Neither calculated nor measured, every value below is a machine-learned model's estimate of what the named method would find. Some random noise has been added.

The predicted total neutral-cluster binding energy for a single N2BiV defect in germanium, using ML-estimated HSE06, is about 5.0 eV.
ML-estimated HSE06 predicts the neutral complex binding energy for a complex of the As_Si substitutional defect and a single Ru interstitial at nearest-neighbour separation in silicon to be 0.1 eV.
The table lists the ML-estimated HSE06 binding energy (drop in energy from two distant neutral defects to one neutral pair) for one Zr atom in an interstitial position immediately neighbouring a single Au atom replacing Si in silicon as about 2.18 eV.
Within the ML-estimated HSE06 approximation, the binding energy (neutral pair relative to its separate neutral parts, positive if bound) for interstitial Ta paired with a single N interstitial at nearest-neighbour distance in Si (Fd-3m) takes the value 2.2 eV.
Entry for a single N interstitial bound to a single BiV defect in germanium: ML-estimated HSE06 capture energy (drop in energy on adding one neutral interstitial to the neutral cluster) = 2.7 eV.
We consider the 1NN complex of interstitial Ni with As at a site normally held by Si in silicon, for which the ML-estimated HSE06 association energy (energy released on pairing, with all species neutral) is about 0.5 eV.
Based on ML-estimated HSE06, the binding energy (separated minus paired, all defects neutral) for interstitial O next to the Pd-on-Ge substitution in SiGe is estimated at 0.27 eV.
The table lists the ML-estimated HSE06 incremental binding energy (separate cluster and interstitial minus the combined complex, all neutral) for a single Cr interstitial added to a vacancy whose nearest neighbours include four P in Si as about 2.2 eV.
At the ML-estimated HSE06 level, the vacancy-dopant cluster binding energy (amount by which the neutral cluster lies below all its isolated neutral parts) for a vacancy with one Se and three B on neighbouring lattice sites in Si is 4.82 eV.
Turning to a defect pair in SiGe (F-43m) with the Zr_i defect next to the Nb_Ge substitutional defect (remark: all defects neutral), the ML-estimated HSE06 pair binding energy amounts to about 1.8 eV.
According to ML-estimated HSE06, the attachment energy (one extra neutral interstitial joining a neutral cluster, positive if bound) for the defect in silicon made by adding N at an interstitial site to a monovacancy with two Be substituted in its first shell equals 4.5 eV.
If you need the pairwise binding energy for an extra Ru atom between lattice sites as a nearest neighbour of substitutional Ni on the Si site in SiGe (F-43m) (remark: all defects neutral), ML-estimated HSE06 gives 1.7 eV.
For reference, the ML-estimated HSE06 pair binding energy for a single vanadium atom replacing Ge as a nearest neighbour of interstitial Ru in germanium (remark: all defects neutral) is about 1.5 eV.
For the Co_i defect and the Ta-on-Ge substitution on neighbouring sites in germanium, the ML-estimated HSE06 binding energy (energy released when two neutral defects form a neutral pair) is 1.57 eV.
For a system consisting of a single Zr interstitial bound to the dopant-decorated vacancy Bi4V in Ge, the ML-estimated HSE06 capture energy (drop in energy on adding one neutral interstitial to the neutral cluster) is 1.3 eV.
